Within ML-r2SCAN+U, LiNiTiO<sub>4</sub> in C2/c, monoclinic is found to have a compression modulus of 139 GPa.
Within ML-r²SCAN, SrCa<sub>6</sub>CdF<sub>16</sub> in P4/mbm, tetragonal is found to have a compression modulus of 87 GPa.
LaMnFeMo<sub>2</sub>SeO<sub>12</sub> in P2<sub>1</sub>2<sub>1</sub>2, orthorhombic was studied in ML-r2SCAN+U+rVV10, where its compression modulus equals 75 GPa.
Within ML-r²SCAN, Cs6DyCrCu3O10 in I41/amd is found to have a compression modulus of 43 GPa.
Within ML-PBEsol, Lu<sub>2</sub>RuO<sub>5</sub> in Cm, monoclinic is found to have a compression modulus of 162 GPa.
Within ML-r²SCAN, Pt3La in C2/m is found to have a compression modulus of 163 GPa.
Within ML-r²SCAN, Zr9Mo4Ni in P63/mmc is found to have a compression modulus of 132 GPa.
Within ML-r2SCAN+rVV10, Rb<sub>3</sub>Cu<sub>3</sub>As<sub>2</sub> in R-3m, rhombohedral is found to have a compression modulus of 26 GPa.
Within ML-r²SCAN, La<sub>3</sub>Rh<sub>2</sub>Sn in P4/mmm, tetragonal is found to have a compression modulus of 71 GPa.
Lu<sub>4</sub>AlGeC<sub>2</sub> in Pm-3, cubic was studied in ML-r²SCAN, where its compression modulus equals 98 GPa.
Rb2LaBiSe4 in P2/m was studied in ML-r2SCAN+rVV10, where its compression modulus equals 37 GPa.
Within ML-r²SCAN, Ba<sub>6</sub>HfO<sub>8</sub> in Fm-3m, cubic is found to have a compression modulus of 79 GPa.
Ti<sub>2</sub>Fe<sub>2</sub>Mn in C2/m, monoclinic was studied in ML-r²SCAN, where its compression modulus equals 120 GPa.
CsKPuCrF10 in Pc was studied in ML-r2SCAN+U, where its compression modulus equals 26 GPa.
Ag<sub>2</sub>WO<sub>4</sub> in P-1, triclinic was studied in ML-r²SCAN, where its compression modulus equals 65 GPa.
Within ML-r²SCAN, Ta<sub>15</sub>In<sub>4</sub>CoIr<sub>12</sub> in P4/mmm, tetragonal is found to have a compression modulus of 229 GPa.
V<sub>15</sub>MoC<sub>8</sub> in P-6m2, hexagonal was studied in ML-PBEsol, where its compression modulus equals 258 GPa.
Within ML-r²SCAN, K2AuCoO6 in P21/c is found to have a compression modulus of 42 GPa.
Fe<sub>3</sub>Pt<sub>2</sub>Au in P4/mmm, tetragonal was studied in ML-r²SCAN, where its compression modulus equals 197 GPa.
La<sub>3</sub>Mn<sub>2</sub>V<sub>2</sub>AsN<sub>6</sub> in Cm, monoclinic was studied in ML-r²SCAN, where its compression modulus equals 118 GPa.
Within ML-r2SCAN+rVV10, PbSn<sub>3</sub>O<sub>8</sub> in P2/m, monoclinic is found to have a compression modulus of 190 GPa.
monoclinic Ca4 Mg8 Ni2 S16 Sm1 in Pc, No. 7 was studied in ML-r2SCAN+rVV10, where its compression modulus equals 69 GPa.
MgSi<sub>6</sub>Sb<sub>2</sub>Pt<sub>6</sub> in P3m1, trigonal was studied in ML-r²SCAN, where its compression modulus equals 135 GPa.
Sc<sub>4</sub>NiS<sub>2</sub> in Cmcm, orthorhombic was studied in ML-r²SCAN, where its compression modulus equals 96 GPa.
ZrIrPtIn in I-4m2 was studied in ML-r²SCAN, where its compression modulus equals 199 GPa.
CsZn3I6 in P21/m was studied in ML-r2SCAN+rVV10, where its compression modulus equals 14 GPa.
Within ML-r²SCAN, W<sub>2</sub>NiCu in P-3, trigonal is found to have a compression modulus of 261 GPa.
Within ML-r²SCAN, SiRb<sub>2</sub>Te<sub>3</sub> in R-3, rhombohedral is found to have a compression modulus of 12 GPa.
Cd<sub>5</sub>SeS<sub>4</sub> in I-4m2, tetragonal was studied in ML-r2SCAN+rVV10, where its compression modulus equals 61 GPa.
Within ML-r²SCAN, Mg<sub>2</sub>Pt<sub>3</sub>Ge in R-3m, rhombohedral is found to have a compression modulus of 154 GPa.
W<sub>3</sub>MoTe<sub>4</sub>Sb<sub>4</sub> in P-6m2, hexagonal was studied in ML-r2SCAN+rVV10, where its compression modulus equals 65 GPa.
Na4Lu3SiS6NO25 in Pna21 was studied in ML-r²SCAN, where its compression modulus equals 48 GPa.